Machine-learning estimates, not calculations

ML-HSE06 gives a complex of Ge substituting for Si and a Mn interstitial in β-Si3N4 a fixed-charge binding energy for Ge_Si(-2) + Mn_i(-1) → Ge_Si–Mn_i(-3) of 0.02 eV. ML-HSE06 predicts that a nearest-neighbor pair of a Ge_Hf substitution and arsenic replacing a hafnium atom in HfZrO4 (space group Pc) (an ordered alloy) has a binding energy (positive if they attract) (As_Hf(-1) + Ge_Hf(0) → As_Hf–Ge_Hf(-1)) of 0.37 eV. ML-HSE predicts that Te on C's site next to interstitial vanadium (V, which isn't a vacancy) in C (space group Fd-3m) has a binding energy (neutral pair from neutral constituents, energy released on pairing) of 2.84 eV. ML-HSE06 predicts that a Cu atom at an interstitial site beside substitutional Cu on the Zn sublattice in wurtzite ZnO has a binding energy when E_F lies at the conduction band's bottom of 1.12 eV. estimated HSE06 gives Y on Ca's site next to interstitial Ni in α-CaF2 an energy gain upon Y_Ca(+1) + Ni_i(-1) → Y_Ca–Ni_i(0) of 0.97 eV. ML-estimated HSE06 gives an Al atom at an interstitial site paired with an extra, interstitial F atom in alpha-Al2O3 a binding energy (positive if they attract) (between neutral defects) of 7.15 eV. ML-predicted HSE06 predicts that interstitial Cr and the Ge-on-C substitution side by side in 4H-SiC (space group P63mc) has a complex binding energy with E_F at mid-gap of 0.29 eV. ML-HSE06 gives an extra, interstitial lithium atom beside interstitial chlorine in diamond cubic Si (space group Fd-3m) a binding energy of the neutral pair of 0.68 eV. ML-estimated HSE06 gives the Mg_Zn-Cu_i complex in zinc-blende ZnS a binding energy for E_F pinned at the valence band's top of 0.09 eV. ML-predicted HSE06 gives Cl on O's site next to interstitial N in fluorite CeO2 a stabilization energy of the pair in Cl_O(+1) + N_i(+5) → Cl_O–N_i(+6) of -0.18 eV. estimated HSE06 predicts that selenium replacing an oxygen atom paired with interstitial oxygen in β-Ga2O3 has a binding energy (positive if they attract) (Se_O(+4) + O_i(+1) → Se_O–O_i(+5)) of 0.71 eV. surrogate HSE06 predicts that the nearest-neighbour pair of the Fe_Al substitutional defect and As substituting for N in wurtzite AlN has an energy gain upon As_N(+1) + Fe_Al(0) → As_N–Fe_Al(+1) of 1.16 eV. surrogate HSE06 predicts that a single P atom replacing Ga with F at a site normally held by N as its nearest neighbour in wurtzite GaN (space group P63mc) has a complex binding energy with E_F at the conduction band's bottom of 1.6 eV. ML-predicted HSE06 predicts that Ti on Ga's site next to interstitial Li in zinc-blende GaAs (space group F-43m) has a charge-neutral pair binding energy of 0.05 eV. ML-predicted HSE06 gives the Si-on-O substitution and the Mg-on-Si substitution side by side in α-quartz SiO2 an equilibrium binding energy at mid-gap of 4.25 eV. ML-predicted HSE06 predicts that Sn substituting for Si immediately neighbouring one S atom in place of a host O atom in Si2N2O (space group Cmc21) has a neutral binding energy of 0.54 eV. ML-predicted HSE06 predicts that substitutional manganese on the tungsten sublattice next to a S_i interstitial in 2H-WS2 has a complex binding energy for total charge +1 of 0.5 eV. ML-estimated HSE06 predicts that the Mn_Zn-Ti_Ga complex in InGaZnO4 (space group P2/m) (an ordered alloy) has a binding energy evaluated at mid-gap of 0.05 eV. ML-HSE06 predicts that S on the N sublattice and Re occupying one B site side by side in BN (space group F-43m) has a stabilization energy of the pair in Re_B(0) + S_N(+1) → Re_B–S_N(+1) of 0.39 eV. surrogate HSE06 predicts that a vacancy on the P site paired with an O interstitial in zinc-blende InP has a pair binding energy for a Fermi level at mid-gap of 1.2 eV. ML-estimated HSE06 predicts that the 1NN complex of a single Se atom replacing O with one Li atom in an interstitial position in monoclinic ZrO2 has an energy lowering upon pairing, Se_O(0) + Li_i(0) → Se_O–Li_i(0) of 0.31 eV. ML-estimated HSE06 gives magnesium at a hafnium site beside substitutional boron on the hafnium sublattice in monoclinic HfO2 an energy gain upon B_Hf(-1) + Mg_Hf(0) → B_Hf–Mg_Hf(-1) of 1.28 eV. ML-predicted HSE06 gives Mg substituting for Ti as a nearest neighbour of Ge at a site normally held by Ti in anatase TiO2 a pair binding energy (Ge_Ti(0) + Mg_Ti(-2) → Ge_Ti–Mg_Ti(-2)) of 0.06 eV. surrogate HSE06 predicts that a complex of Ag at a Ge site and interstitial O in germanium has an energy gain upon Ag_Ge(-1) + O_i(0) → Ag_Ge–O_i(-1) of 0.41 eV.